Within ML-DFT-r2SCAN, BiAl2O2(PO4) in Pnma is found to have a 11 component of the elastic stiffness tensor in Voigt notation of 212 GPa.
amorphous Sn19Ga5Te76 was studied in ML-r²SCAN+rVV10 (remark: a learned potential made the glass), where its average CN equals 2.8.
Within ML-r²SCAN+rVV10, BaEu2AsCl3 in P4/mmm is found to have an ε_2 at 1.5 eV excluding the intraband (Drude) term of 2.11.
TbHfGe in I4/mmm was studied in ML-DFT-r2SCAN, where its ε_2 at 0.75 eV excluding the intraband (Drude) term equals 24.1.
HfNb2Pt in R3m was studied in ML-DFT-r2SCAN, where its ε_2 at 0.5 eV excluding the intraband (Drude) term equals 73.
Sc5Ni4Cu in P4/mmm was studied in ML-DFT-r2SCAN, where its Debye temperature equals 387 K.
AlTa(PO4)2(SO4) in Cc was studied in ML-DFT-r2SCAN, where its mean polar LO phonon energy equals 82.8 meV.
Sr2Ag3AuSb4 in P-4m2 was studied in ML-r²SCAN+rVV10, where its CIELAB lightness equals 71.3.